Estimated by a model fitted to DFT

When a cubic HfN (100)/tetragonal InGaSb₂ (100) [zincblende (110)] junction is calculated with estimated r2SCAN+rVV10 (remark: this method failed a lab check: work of separation), the ideal work of separation is 1.19 J m⁻².
We ran estimated r2SCAN+rVV10 on a tetragonal Sr₄P₂O (001)/tetragonal AgTaF₆ (001) junction and found that its ideal work of separation is 1.47 J m⁻².
We ran estimated r2SCAN+rVV10 on P6/mmm HfB2(10-11) on P6/mmm NbAu2(10-11) and found that its ideal work of separation is 3.3 J m⁻².
We ran estimated r2SCAN+rVV10 on TiAl(101) on Bi2O3(010) (bismite structure) (remark: this method failed a lab check: a work of adhesion's change between two substrates) and found that its ideal work of separation is 1.7 J m⁻².
We ran estimated r2SCAN+rVV10 on a hcp Er (0001)/cubic CaF₂ (111) junction (remark: this method failed a lab check: work of separation) and found that its ideal work of separation is 0.74 J m⁻².
When a β-Li₃Sb (111)/monoclinic ScTaO₄ (010) junction is calculated with estimated r2SCAN+rVV10, the ideal work of separation is 0.89 J m⁻².
When a β-Co (111)/orthorhombic PbO (100) junction is calculated with estimated r2SCAN+rVV10 (remark: this method failed a lab check: work of separation), the ideal work of separation is 0.93 J m⁻².
We ran estimated r2SCAN+rVV10 on P6/mmm YB2(10-10) on Pbcn Mo2C(010) and found that its ideal work of separation is 5.44 J m⁻².